As3K2Rh4Si(001) [No. 38] | ML-DFT (r2SCAN) | Ead of Cl using r²SCAN: -1.81 eV
Cs4Au7Ir2 [R-3m], (01-15) surface | ML-DFT (r2SCAN) | workfunction: 2.75 eV
Hf3GaC3 [Cmcm], (011) surface | ML-DFT (r2SCAN) | surface formation energy: 1.99 J m⁻²
Mg-Al-Cu-Pt compound Mg3AlCuPt6 [No. 47] | ML-DFT (r2SCAN) | plasma frequency: 5.38 eV
Ag4AsSe5 [No. 79] | ML-r²SCAN+rVV10 (remark: without LO-TO splitting) | highest-frequency Γ mode without LO–TO splitting: 193 cm-1
amorphous Sb56Ta44 oxide | ML-DFT (r2SCAN) (remark: a learned potential made the glass) | predicted band gap including tail states: 3.03 eV
CaMgSi2Sb2P2 [P2/c], (10-1) surface | ML-DFT (r2SCAN) | Ead of O using r²SCAN: -1.00 eV
La2Zr3O9 [I-4], interstitial O, in the growth that favours it most | ML-r²SCAN with HSE06 band edges (remark: further charges may be stable) | defect formation energy E^f for a mid-gap Fermi level: 0.58 eV
rubidium cadmium chloride (Rb6CdCl8) [No. 225] | ML-DFT (r2SCAN) | ΔHf: -2.08 eV per atom
amorphous Y65Hf35 oxynitride with 41% N | ML-r²SCAN+rVV10 (remark: a learned potential made the glass) | density: 6.70 g/cm³
calcium chromite(100) [No. 227] | ML-r²SCAN+U | VBM depth below vacuum: 4.14 eV
BiHf on top of a-HfO2 | ML-DFT (r2SCAN) (remark: a learned potential made the glass) | rigid work of separation: 1.54 J m⁻²
H-terminated diamond(100)/ScPd interface | ML-r²SCAN with HSE06 band edges (remark: this method failed a lab check) | barrier height ΦBn: 4.37 eV
film of MnIr(110) on ScAl3N4(010) [wurtzite (11-20)] | ML-r²SCAN+rVV10 with HSE06 band edges (remark: this method failed a lab check) | barrier height ΦBn: 2.61 eV
CoCrTa4V4Y2(012) [No. 25] | ML-RPBE | adsorption energy of atomic hydrogen at the GGA-RPBE level: -0.97 eV
amorphous ZrHfSiON (16.8 at.% Zr, 16.4 at.% Hf, 3.3 at.% Si, 44.4 at.% O and 19 at.% N) | ML-r²SCAN with HSE06's shift (remark: a learned potential made the glass; this method failed a lab check) | predicted optical gap E_opt from Tauc extrapolation: 3.56 eV
AsCNb2 [No. 194] | ML-DFT (r2SCAN) (remark: without LO-TO splitting) | highest-frequency Γ mode without LO–TO splitting: 589 cm-1
chromium indium telluride (Cr4InTe3) [No. 65], (010) surface plane | ML-RPBE | adsorption energy of atomic oxygen at the GGA-RPBE level: 0.19 eV
amorphous Zr–La–Te–Se (8 at.% Zr, 4 at.% La, 62 at.% Te and 26 at.% Se) | ML-r²SCAN+rVV10 (remark: a learned potential made the glass) | ΔEf: -0.21 eV per atom
amorphous niobium tungsten silicon oxide (W/(Nb+W+Si) = 0.36, Si/(Nb+W+Si) = 0.12) | ML-r²SCAN+rVV10 (remark: a learned potential made the glass) | ΔEf: -2.55 eV per atom
Ba-Mg-Au compound Ba3Mg7Au4 [No. 12] | ML-DFT (r2SCAN) | plasma frequency: 3.28 eV
Mn-Co-Al compound MnCo5Al6 [No. 123] | ML-DFT (r2SCAN) | ΔHf: -0.49 eV per atom
CuLaSTe [No. 14], aluminum-for-copper substitution | ML-r²SCAN with HSE06 band edges (remark: further charges may be stable) | transition level ε(+1/0) measured from the VBM: 1.00 eV
ordered Hf0.25Ti0.75Nb4As2N3 [No. 139] | ML-DFT (PBEsol) | ΔHf: -1.15 eV per atom
LuO3V perovskite | ML-r²SCANh (remark: without LO-TO splitting) | highest-frequency Γ mode without LO–TO splitting: 683 cm-1
CaGeHfO5(100) [No. 15] | an ML model of the study of adsorption in HSE06 (starting from r²SCAN's structures) | HSE06 adsorption energy of OH: 1.86 eV
titanium chromium germanide (TiCr6Ge6) [No. 191], (0001) surface plane | ML-DFT (r2SCAN) | workfunction: 5.01 eV
tin carbide (Sn4C5) [No. 12] | ML-DFT (PBEsol) | electron-phonon resistivity at 300 K: 14.8 μΩ-cm
Ga2AsSb(110)/RhIn interface | ML-DFT (r2SCAN) | interface energy: 0.54 J m⁻²
As3NSe4Y8(0001) [No. 166] | ML-RPBE | adsorption energy of atomic hydrogen at the GGA-RPBE level: -0.97 eV
AgHgPS2Si(001) [No. 4] | ML-DFT (r2SCAN) | VBM depth below vacuum: 5.60 eV
amorphous Si–As–Sb–Te (20 at.% Si, 17 at.% As, 14 at.% Sb and 49 at.% Te) | ML-r²SCAN with HSE06's shift (remark: a learned potential made the glass; this method failed a lab check) | predicted optical gap E_opt from Tauc extrapolation: 0.89 eV